ScCo2Ga3 in P6/mmm; ML-DFT-r2SCAN; reflectance (dip in reflectance) 41 %